Formula & Symmetry & Case & Method & Result \\
\hline
tetragonal AuNa$_{2}$Br$_{5}$ & I4mm & - & ML-r2SCAN+rVV10 shifted to the HSE06 gap & birefringence at a wavelength of 589 nm 0.95 \\
monoclinic ScKH$_{2}$As$_{2}$O$_{8}$ & C2/c & T/K = 300 & ML-r²SCAN & four-phonon share of heat-carrying phonon scattering in per cent 31.5 \\
orthorhombic Zn$_{4}$YSr$_{2}$ & Immm & - & ML-r²SCAN & transverse elastic wave velocity v$_{t}$ 1.78 km s⁻¹ \\
BiMn16Si15O48 & P1 & - & ML-r2SCAN+U & estimated derivative of the smallest direct gap with respect to ln V 1.51 eV \\
monoclinic HfLa$_{2}$CaSi$_{4}$ & Pm & - & ML-r2SCAN+rVV10 & ħω_p,min 1.85 eV \\
hexagonal Sc$_{3}$B$_{2}$Mo$_{3}$Pd & P$\bar{6}$2m & - & ML-r²SCAN & elastic constant C$_{44}$ 81.6 GPa \\
tetragonal Li$_{4}$LaAs$_{3}$ & P4/mmm & - & ML-r²SCAN & lowest-energy plasmon 9.2 eV \\
tetragonal FeCu & P4/m & - & ML-r²SCAN & real part of the dielectric constant at a wavelength of 633 nm -6.0 \\
cubic Ca$_{3}$PBr$_{3}$ & Pm$\bar{3}$m & (110)-oriented surface, from the bulk band edges & ML-HSE & CBM depth below vacuum 1.06 eV \\
cubic In$_{4}$NP$_{3}$ & P$\bar{4}$3m & - & ML-r2SCAN+rVV10 & minimum lattice thermal conductivity 0.717 W/(m·K) \\
tetragonal ReCs$_{2}$Br$_{5}$I & I4mm & - & ML-r2SCAN+rVV10 & effective mass of electrons along the crystallographic c axis 2.58 m₀ \\